## hafnium disulfide monolayer/Td-WTe₂ interface
ML-r²SCAN+rVV10 with HSE06 band edges results
remark: this method failed a lab check
n-type SBH: 0.2 eV

## zirconium diselenide monolayer/Nb₂CS₂ interface
ML-r²SCAN+rVV10 with HSE06 band edges results
remark: this method failed a lab check
n-type SBH: 0.7 eV

## MoSSe monolayer (Se side down)/lead(111) interface
ML-r²SCAN+rVV10 with HSE06 band edges results
remark: this method failed a lab check
n-type SBH: 0.6 eV

## monolayer GaSe on Rh(110)
ML-r²SCAN+rVV10 with HSE06 band edges results
remark: this method failed a lab check
n-type SBH: 1.0 eV

## MoSi₂N₄ monolayer/arsenic(01-12) interface
ML-r²SCAN+rVV10 with HSE06 band edges results
remark: this method failed a lab check
n-type SBH: 0.8 eV

## zirconium diselenide monolayer/rhodium(111) interface
ML-r²SCAN+rVV10 with HSE06 band edges results
remark: this method failed a lab check
n-type SBH: 0.4 eV

## monolayer WSSe (Se side down) on Td-WTe2
ML-r²SCAN+rVV10 with HSE06 band edges results
remark: this method failed a lab check
n-type SBH: 1.3 eV

## platinum ditelluride monolayer/niobium disulfide interface
ML-r²SCAN+rVV10 with HSE06 band edges results
remark: this method failed a lab check
n-type SBH: 1.0 eV

## monolayer PtS2 on TiSe2
ML-r²SCAN+rVV10 with HSE06 band edges results
remark: this method failed a lab check
n-type SBH: 1.2 eV

## monolayer SnS2 on TaSe2
ML-r²SCAN+rVV10 with HSE06 band edges results
remark: this method failed a lab check
n-type SBH: 0.7 eV

## gallium telluride monolayer/rhenium(0001) interface
ML-r²SCAN+rVV10 with HSE06 band edges results
remark: this method failed a lab check
n-type SBH: 0.6 eV

## bismuth oxychloride monolayer/titanium(10-11) interface
ML-r²SCAN+rVV10 with HSE06 band edges results
remark: this method failed a lab check
n-type SBH: 0.5 eV

## platinum disulfide monolayer/hafnium(0001) interface
ML-r²SCAN+rVV10 with HSE06 band edges results
remark: this method failed a lab check
n-type SBH: 1.8 eV

## zirconium trisulfide monolayer/titanium carbide (100) interface
ML-r²SCAN+rVV10 with HSE06 band edges results
remark: this method failed a lab check
n-type SBH: 0.1 eV

## indium monoselenide monolayer/molybdenum(110) interface
ML-r²SCAN+rVV10 with HSE06 band edges results
remark: this method failed a lab check
n-type SBH: 1.0 eV

## monolayer PtTe2 on Re(10-10)
ML-r²SCAN+rVV10 with HSE06 band edges results
remark: this method failed a lab check
n-type SBH: 1.1 eV

## tin monosulfide monolayer/thallium(10-10) interface
ML-r²SCAN+rVV10 with HSE06 band edges results
remark: this method failed a lab check
n-type SBH: 0.7 eV

## monolayer Bi2Se3 on Sc(10-10)
ML-r²SCAN+rVV10 with HSE06 band edges results
remark: this method failed a lab check
n-type SBH: -0.5 eV

## palladium disulfide monolayer/Ta₂Se interface
ML-r²SCAN+rVV10 with HSE06 band edges results
remark: this method failed a lab check
n-type SBH: 0.4 eV

## antimony telluride monolayer/Td-WTe₂ interface
ML-r²SCAN+rVV10 with HSE06 band edges results
remark: this method failed a lab check
n-type SBH: 0.3 eV

## tungsten disulfide monolayer/bismuth(0001) interface
ML-r²SCAN+rVV10 with HSE06 band edges results
remark: this method failed a lab check
n-type SBH: 0.3 eV

## monolayer h-BN on Ni(100)
ML-r²SCAN+rVV10 with HSE06 band edges results
remark: this method failed a lab check
n-type SBH: 2.2 eV

## MoSi₂N₄ monolayer/zirconium nitride (100) interface
ML-r²SCAN+rVV10 with HSE06 band edges results
remark: this method failed a lab check
n-type SBH: -0.1 eV

## tungsten diselenide monolayer/molybdenum(100) interface
ML-r²SCAN+rVV10 with HSE06 band edges results
remark: this method failed a lab check
n-type SBH: 0.7 eV